ML estimates for real and hypothetical materials (not simulated directly):

crystal, method, remark, electron barrier from the first layer into the second [eV]
In0.6875Al0.3125As0.375Sb0.625/In0.3125Al0.6875As0.3125Sb0.6875 heterojunction grown on InAs(001), ML-HSE06 with spin–orbit coupling, this method failed a lab check, 0.52
Ga0.875Al0.125N/Ga0.6875In0.3125N heterojunction grown on GaN(0001), ML-HSE06 with spin–orbit coupling, this method failed a lab check, -0.98